Estimates, from a fitted model

# ML-estimated band gap [eV]; ML-estimated thermal conductivity κ [W/(m K)]; ML-estimated ε_0; ML-estimated bulk modulus B [GPa]
In0.9Sb1.1Te0.015: 0.37 2.60 23.6 45.0
Cs0.8Ti0.2S3: 1.9 0.63 7.9 13.5
LiBa2GaTe4: 1.5 0.88 12.9 27.7
V1.88As0.12O5: 2.1 3.37 18.5 75
FeSc2S1.6O2.4: 1.9 4.13 14.6 121
BiClSe: 1.5 0.98 37.4 30.0
Na2SiP2: 2.0 3.08 11.7 35.2
TlPO2: 3.4 2.07 13.2 24.4
CsYSnTe4: 1.0 0.57 12.2 16.3
PbSe0.32S0.68: 0.33 1.43 220 53
TbV2LaO8: 3.4 5.3 12.1 112
Ga1.1Sb0.9Se0.15: 0.70 7.6 15.6 58
Br0.62Cl2.38PbRb: 3.0 0.373 21.7 18.5
CsNdZnSe3: 2.5 0.85 11.3 25.3
Sr3TiAs6O20: 3.7 2.62 10.3 75
Ca2OsRuS6: 0.37 1.91 17.4 82
CsEuIO4: 2.7 1.59 10.0 39.3
Cs0.8Rb0.2GaS2: 3.7 1.05 8.1 23.4
K2BiSeI3: 1.6 0.391 16.3 13.8
Y2C2O7: 6.5 2.81 9.7 118
Rb2Hg3Te4: 1.6 0.349 14.1 20.3
CsLaS3: 2.7 1.00 12.5 31.7
orthorhombic EuErCu0.9Tl0.1S3 [Pnma, no. 62]: 1.8 1.26 14.3 60
Cr0.99Tb0.01H3O3: 3.4 3.58 9.6 79